SrGaS3 (Pbca), Ga vacancy, in the growth that favours it most; ML-r²SCAN with HSE06 band edges (remark: further charges may be stable); formation energy for E_F in the middle of the band gap 1.34 eV